Q: What does ML-r2SCAN with HSE06 band edges give for TaB2 in contact with AlGaN2(0001) (remark: this method failed a lab check)?
A: The electron barrier is 2.53 eV.